Surrogate-model predictions

ML-HSE06 run on polar orthorhombic HfO2, Nb on the Hf site beside a Be_Hf substitution finished: fixed-charge binding energy for Be_Hf(-2) + Nb_Hf(0) → Be_Hf–Nb_Hf(-2) = 0.24 eV
estimated HSE06 run on alpha-Al2O3, O atom at an interstitial site beside Te at an O site (remark: shallow levels aren't counted) finished: position of the +1/0 level above the VBM = 2.49 eV
ML-predicted HSE06 run on 4H-SiC, N on C's site next to Y on C's site (remark: shallow levels aren't counted) finished: E(+1/0) − E_VBM = 1.48 eV